Surrogate-model predictions

θ-Al2O3, tin on the aluminum site beside a N_O substitution | ML-predicted HSE06 | neutral binding energy 4.02 eV
low quartz (SiO2), Al_Si-Sc_Si complex | surrogate HSE06 | binding energy with pair and constituents neutral 0.74 eV
polar orthorhombic HfO2 (Pca21), C_O substitution next to a Li_i interstitial | ML-predicted HSE06 | binding energy (positive if they attract) (C_O(-2) + Li_i(+1) → C_O–Li_i(-1)) 0.84 eV
wurtzite GaN, Sn on Ga's site next to interstitial N | ML-HSE06 | binding energy of the complex formed via Sn_Ga(+1) + N_i(+1) → Sn_Ga–N_i(+2) -0.98 eV
monoclinic ZrO2, Te_O-V_O pair | ML-predicted HSE06 | binding energy (positive if they attract) (Fermi level at mid-gap) 1.54 eV
diamond cubic Si (Fd-3m), Se on the Si site next to interstitial F | ML-HSE06 | binding energy (positive if they attract) (Se_Si(0) + F_i(+1) → Se_Si–F_i(+1)) 1.49 eV
β-SiC, Na-on-C substitution directly beside a single Mo atom replacing C | ML-predicted HSE06 | pair binding energy for a Fermi level at mid-gap 1.64 eV
wurtzite AlN, C-on-Al substitution paired with the Ni interstitial at nearest-neighbour distance | estimated HSE06 | fixed-charge binding energy for C_Al(+1) + Ni_i(0) → C_Al–Ni_i(+1) 1.59 eV